Rough figures, taken from calculations and perturbed at random

approximate r2SCAN gives interstitial Ca carrying total charge +2 in Al2O3 [C2/m] (θ-phase) a kinetic barrier to long-range diffusion (along [0 1 0]) of 0.81 eV.